Estimates for ideal, clean interfaces

{"formula": "Pm-3m Cu3Au(110)/Fm-3m NbN(100) junction", "xc": "surrogate r2SCAN+rVV10", "interfacial work of separation [J/m²]": 2}
{"formula": "P6/mmm TiB2(10-11)/R-3c InF3(10-14) junction", "xc": "surrogate r2SCAN+rVV10", "remark": "this method failed a lab check: work of separation", "interfacial work of separation [J/m²]": 1.8}
{"formula": "Pm-3m ThRh3(111)/Fd-3m CoAl2O4(111) junction", "xc": "surrogate r2SCAN+rVV10", "remark": "this method failed a lab check: work of separation", "interfacial work of separation [J/m²]": 2.5}
{"formula": "Cmcm TiSi2(010)/P-62m TaN(10-10) junction", "xc": "surrogate r2SCAN+rVV10", "interfacial work of separation [J/m²]": 3.7}
{"formula": "P63/mmc Be(10-10)/Cmcm Hf3AlN(001) junction", "xc": "surrogate r2SCAN+rVV10", "interfacial work of separation [J/m²]": 3.3}
{"formula": "Fd-3m Pd13Te3(111)/P4/mmm PdHg(110) junction", "xc": "surrogate r2SCAN+rVV10", "interfacial work of separation [J/m²]": 2.5}
{"formula": "YAlO3(010)–Zn(0001) interface", "xc": "surrogate r2SCAN+rVV10", "remark": "this method failed a lab check: a work of adhesion's change between two substrates", "interfacial work of separation [J/m²]": 1.3}
{"formula": "Ti2N(110)–Cu3Au(111) interface", "xc": "surrogate r2SCAN+rVV10", "remark": "this method has passed no lab check, and failed one on pairs that react", "interfacial work of separation [J/m²]": 3.2}
{"formula": "Pm-3m ThTe(110)/Pm-3m VIr3(100) junction", "xc": "surrogate r2SCAN+rVV10", "interfacial work of separation [J/m²]": 3.7}
{"formula": "R-3m CuRhO2(01-12)/Fm-3m NaBr(100) junction", "xc": "surrogate r2SCAN+rVV10", "interfacial work of separation [J/m²]": 0.6}
{"formula": "F-43m AlSb(100)/Cmce Ba2PdF6(100) junction", "xc": "surrogate r2SCAN+rVV10", "interfacial work of separation [J/m²]": 1.6}
{"formula": "Fm-3m Co2FeAl(111)/F-43m BeS(111)A junction", "xc": "surrogate r2SCAN+rVV10", "remark": "this method failed a lab check: work of separation", "interfacial work of separation [J/m²]": 2.1}